Properties predicted by machine learning for possibly hypothetical materials (not simulated directly).

Task: estimate the ML-DFT (r2SCAN) result for NaAlPH [P3m1].
Answer: electron effective mass 0.44 m0

Task: estimate the ML-r²SCAN with hybrid band edges result for amorphous Si1O1.22N0.52 on Si3Ge (remark: a learned potential made the glass; this method failed a lab check).
Answer: electron barrier from Si3Ge into Si1O1.22N0.52 2.85 eV

Task: estimate the ML-DFT (r2SCAN) result for amorphous Sb58Y27Sc15 oxide (remark: a learned potential made the glass).
Answer: estimated E_g (with band tails) 3.07 eV

Task: estimate the ML-r²SCAN with HSE06 band edges result for the N-terminated diamond (001)–Mg2Au interface (remark: this method failed a lab check).
Answer: barrier height Φ_Bn 3.36 eV

Q: What does ML-DFT (r2SCAN) give for Sc2Sn2O7 [Fd-3m]?
A: The electronic part of the relative permittivity at the r²SCAN level is 4.41.

Q: What does an ML model of a dielectric-dependent hybrid+SOC give for the interface of KNbO3 with SrZr0.5Hf0.5O3, strained to PbSnO3 (001) (remark: this method failed a lab check)?
A: The hole barrier from KNbO3 into SrZr0.5Hf0.5O3 is 0.69 eV.

Q: What does ML-r²SCAN+rVV10 with HSE06 band edges give for RhTe (10-10) on top of cubic HfO2 (110), fit 2 (remark: this method failed a lab check)?
A: The barrier height Φ_Bn is 3.33 eV.

Task: estimate the ML-DFT (r2SCAN) result for Ba4Hf3ZrAg4F28 [I4/m].
Answer: average LTC at 300 K excluding isotope scattering, from r2SCAN Boltzmann transport calculations 0.87 W m-1 K-1